Estimated by a model fitted to DFT

Q: What does ML-r2SCAN give for aluminum-vacancy-assisted migration of aluminum-site cadmium in θ-Al2O3 (space group C2/m, No. 12) (-4 charge state)?
A: The migration barrier is 2.38 eV.